Estimated by a model fitted to DFT

[ML-predicted HSE06 hybrid DFT] bixbyite In2O3 (Ia-3), Mo on In's site next to interstitial Cl (remark: shallow levels aren't counted): E(2+/1+) - E_VBM = 2.48 eV
[ML-predicted HSE06 hybrid DFT] rocksalt magnesium oxide, Sb on the Mg site paired with Sr on the Mg site (remark: shallow levels aren't counted): E_CBM - E(1+/1−) = 1.15 eV
[ML-predicted HSE06 hybrid DFT] quartz (silica) (P3221), Fe on the Si site paired with Se on the O site: E_bind (Fe_Si^0 + Se_O^1+ ⇌ (Fe_Si–Se_O)^1+, energy released on pairing) = 2.55 eV
[estimated HSE06 hybrid DFT] alpha-germanium, substitutional Mn impurity paired with a substitutional Sn impurity: E_bind (n-type limit, E_F = E_c, energy released on pairing) = 0.06 eV
[ML-HSE06 hybrid DFT] CuAu-I ordered As2GaIn (P-4m2), Si on the As site paired with vanadium at an interstitial site, ordered alloy: E_bind (Si_As^1- + vanadium_i^3+ ⇌ (Si_As–vanadium_i)^2+, energy released on pairing) = 1.15 eV
[ML-estimated HSE06 hybrid DFT] h-boron nitride (P63/mmc), Zn on the B site paired with Zn on the B site: E_bind (Zn_B^1- + Zn_B^0 ⇌ (Zn_B–Zn_B)^1-, energy released on pairing) = 0.54 eV
[estimated HSE06 hybrid DFT] C (Fd-3m), Ge on C's site next to interstitial vanadium (V, which isn't a vacancy): E_bind (neutral defects, energy released on pairing) = 0.85 eV
[ML-predicted HSE06 hybrid DFT] wurtzite GaN (P63mc), interstitial Be next to interstitial N (remark: shallow levels aren't counted): E(3+/2+) - E_VBM = 0.14 eV